Estimated by a model fitted to DFT

Calculations on interstitial H adjacent to a single Li atom replacing W in bulk 2H-WS2 with estimated HSE06 yield a Fermi-level-dependent binding energy at the valence band's top of 1.43 eV.
With ML-HSE06, we obtain for lanthanum on the aluminum site beside copper in place of one aluminum atom in α-Al2O3 (remark: shallow levels aren't counted) a ε(+2/+1) above the valence band maximum of 0.31 eV.
With ML-HSE06, we obtain for the O_N-Cr_i complex in wurtzite AlN (P63mc) (remark: shallow levels aren't counted) a depth of the +2/+1 level below the CBM of 2.76 eV.
With ML-HSE06, we obtain for a nearest-neighbor pair of a H interstitial and interstitial Be in 4H-SiC (P63mc) a binding energy of the pair in charge state +3 of -0.65 eV.
With ML-HSE06, we obtain for nitrogen on the oxygen site paired with phosphorus substituting for oxygen in rhombohedral LaAlO3 (R-3c) (remark: shallow levels aren't counted) a ε(+6/+4) above the valence band maximum of 1.01 eV.
With ML-estimated HSE06, we obtain for the C_O-Se_O complex in monoclinic ZrO2 (P21/c) (remark: shallow levels aren't counted) a 0/-2 thermodynamic level (from VBM) of 3.46 eV.
Calculations on one P atom in place of a host Ga atom next to the Be_Ga substitutional defect in zinc-blende GaAs with ML-HSE06 (remark: shallow levels aren't counted) yield an energy of the +1/0 transition below the conduction band bottom of 0.28 eV.
With ML-predicted HSE06, we obtain for the Lu_Hf-V_O complex in ferroelectric orthorhombic HfO2 a binding energy at E_F = mid-gap of 0.72 eV.